Within ML-r2SCAN, PbZrF$_6$ (C2/m) is found to have a high-frequency dielectric constant of 2.64.
Within ML-r²SCAN+U, the Bi–Mn antisite pair in BiMnVO$_5$ (P$\bar{1}$) (charge: 0) is found to have a site-exchange energy for two neighboring atoms of 1.07 eV.
amorphous SiO$_2$ with a W$_3$Ni metal gate was studied in ML-r2SCAN (remark: a learned potential made the glass; this method failed a lab check), where its EWF equals 4.24 eV.
Within ML-HSE06+SOC, the AlP$_{0.125}$As$_{0.875}$/GaP$_{0.875}$As$_{0.125}$ heterojunction grown on GaAs(001) (remark: this method failed a lab check) is found to have a barrier height for holes going from the first layer to the second layer of -0.39 eV.
amorphous Si50Ti42Sr8 oxide was studied in ML-r²SCAN+rVV10 (remark: a learned potential made the glass), where its tensile modulus equals 73 GPa.
Within ML-r²SCAN+rVV10, the single-layer WSi$_2$N$_4$/Ta$_2$Se interface is found to have an unrelaxed work of separation W$_{sep}$ of 0.35 J/m².
ZrMo$_2$O$_8$ (C2/c) was studied in ML-HSE06, where its static k value equals 13.9.
Within ML-r²SCAN+rVV10, Y3InTe (P21/m) is found to have a bulk elastic modulus of 59 GPa.